Learned estimates of DFT results for materials that may not exist (not first-principles results)

With ML-DFT (r2SCAN), we obtain for HfTiSiO6 (space group C2, no. 5) an energy separation between the two highest valence bands of 0.082 eV. With ML-r²SCAN+rVV10 with HSE06 band edges, we obtain for Fd-3m ScNi2(110) on R-3m RbNdO2(0001) (remark: this method failed a lab check; 4f levels left out) a p-type barrier height of 0.88 eV. Calculations on La8Mg2IrPt (space group P2/m, no. 10) with ML-DFT (r2SCAN) yield a (ρλ)_max (worst transport axis) of 32.2 ×10⁻¹⁶ Ω m². Calculations on Si2Co5GeB2 (space group P4/mbm, no. 127) with ML-DFT (r2SCAN) yield a saturation magnetization of 0.226 T.